Approximate values: calculated results with some random noise added.

The dopant energy on the Ge sublattice deep inside Si₀.₇₅Ge₀.₂₅, relative to the primary interface site obtained with approximate r2SCAN meta-GGA for Br (interstitial) at the boundary between the Si₀.₇₅Ge₀.₂₅ layer and the underlying Si(110) (1.19 × 10¹⁴ atoms per square centimeter) (remark: another sort of site lies lower; the alloy is an ordered stand-in) is -0.29 eV.
With approximate r2SCAN meta-GGA, the binding energy of the complex (energy cost of separating the pair) for Mg_Ga′ + V_Ga× ⇌ (Mg_Ga-V_Ga)′ for a pair made of Mg at the Ga position and a Ga monovacancy in gallium phosphide (GaP) (remark: Mg_Ga–v_Ga(-1) can rearrange into a lower defect; Mg_Ga–v_Ga can rearrange into a lower defect; v_Ga can rearrange into a lower defect) is about 0.2 eV.
The approximate r2SCAN (VASP, cutoff ev: 450, grain ang: 13, mesh ang: 32, relaxed ang: 9) result for the segregation energy per point defect of a Σ27(115) grain boundary in Co with substitutional Si at the tight site is about -0.30 eV.
For reference, the approximate r2SCAN+rVV10 with HSE06 band edges CBO (BN − WSTe) for monolayer BN stacked on monolayer WSTe is about 1.52 eV.
For monolayer CaFI stacked on monolayer MoTe₂, the CBO (CaFI − MoTe₂) expected from approximate r2SCAN+rVV10 with HSE06 band edges is 1.99 eV.
